Na8PdAl4FeSi6BO26F [P1, triclinic]; ML-DD-r2SCANH with spin-orbit coupling; excess of the least direct gap over the band gap by DD-r2SCANH: 0.021 eV
CdSc2Te4 [P-4n2, tetragonal]; ML-DD-r2SCANH with spin-orbit coupling; excess of the least direct gap over the band gap by DD-r2SCANH: 0.002 eV